Machine-learning estimates, not calculations

According to estimated hybrid DFT (HSE06), the O$_{N}$-Te$_{N}$ associate in wurtzite GaN (remark: shallow levels aren't counted) has a transition level above valence band (+2/0) of 3.12 eV.

At the estimated DFT (r2SCAN) level, V$_{O}$-mediated Si$_{O}$ diffusion in O$_{2}$Ti in I4$_{1}$/amd (anatase, neutral charge state) shows a migration barrier of 2.3 eV.

At the ML-estimated hybrid DFT (HSE06) level, As diffusing interstitially in SeZn in F$\bar{4}$3m (zinc-blende, neutral charge state) shows a migration barrier of 0.56 eV.

According to surrogate DFT (r2SCAN), Sn diffusing interstitially in SZn in F$\bar{4}$3m (zinc-blende, 2+ charge state) has a migration barrier of 0.99 eV.

According to surrogate DFT (r2SCAN), As diffusing interstitially in GaP in F$\bar{4}$3m (zinc-blende, 1+ charge state) has a migration barrier of 0.63 eV.

According to surrogate hybrid DFT (HSE06), Mo diffusing interstitially in OZn in P6$_{3}$mc (wurtzite, 3+ charge state) has a migration barrier of 1.29 eV.

According to estimated hybrid DFT (HSE06), the N$_{Si}$-Si$_{i}$ associate in diamond cubic Si has a binding energy (positive if they attract) (N_Si(0) + Si_i(+1) → N_Si–Si_i(+1)) of 3.59 eV.

According to estimated hybrid DFT (HSE06), the Te$_{O}$-Na$_{i}$ associate in α-quartz O$_{2}$Si (remark: shallow levels aren't counted) has a transition level above valence band (+1/-1) of 6.06 eV.

According to surrogate hybrid DFT (HSE06), C on O's site next to Mo on La's site in hexagonal La2O3 in P-3m1 has a binding energy (positive if they attract) (C_O(-2) + Mo_La(0) → C_O–Mo_La(-2)) of 1.41 eV.

At the estimated hybrid DFT (HSE06) level, the Ge$_{Al}$-Lu$_{Al}$ associate in θ-Al$_{2}$O$_{3}$ in C2/m shows a binding energy (positive if they attract) (Ge_Al(+1) + Lu_Al(0) → Ge_Al–Lu_Al(+1)) of 0.07 eV.

At the ML-predicted hybrid DFT (HSE06) level, the Co$_{Si}$-Cu$_{Ge}$ associate in zinc blende GeSi in F$\bar{4}$3m (alloy with ordered site occupancy) shows a binding energy (positive if they attract) (Co_Si(0) + Cu_Ge(-1) → Co_Si–Cu_Ge(-1)) of 1.01 eV.

According to surrogate hybrid DFT (HSE06), the Ta$_{Mo}$-W$_{Mo}$ associate in 2H-MoS$_{2}$ in P6$_{3}$/mmc has a binding energy (positive if they attract) (between neutral defects) of -0.13 eV.